Rough figures, taken from calculations and perturbed at random

C on O's site next to Y on Hf's site in monoclinic HfO2 (P21/c) was studied in approximate HSE06, where its binding energy (attraction positive) for C_O(+1) + Y_Hf(-1) → C_O–Y_Hf(0) equals 0.25 eV.